Every entry in this file is a machine-learned estimate of what the listed functional would return, not a calculated or measured result. Some random noise has been added.

For a system consisting of Zn on a host lattice site adjacent to As substituting for Si in silicon, the estimated HSE06 binding energy (cost of moving the two defects far apart, all species neutral) is about 2.0 eV.
The table lists the estimated r2SCAN segregation energy (minimum dopant energy over interface sites minus its energy within the semiconductor) for substitutional Ge at the interface of Li on Si(001) (remark: an idealized interface) as -0.5 eV.
In the case of B on the Ge sublattice at the ZrRu/Ge(111) interface (remark: an idealized interface), the solute segregation energy (energy with the dopant at its preferred interface site less that with it in the semiconductor) from estimated r2SCAN is -0.9 eV.
With estimated r2SCAN, the segregation energy (best interface site versus semiconductor bulk, negative values favour pile-up) for one H atom in an interstitial position located at the Si(111)/VCoSi (relaxed from COD 8102916) boundary (remark: an idealized interface) is -1.3 eV.
For the H_O substitutional defect adjacent to an interstitial Mn atom in zircon, ZrSiO4, the binding energy (separated minus paired, all defects neutral) expected from estimated HSE06 is 2.7 eV.
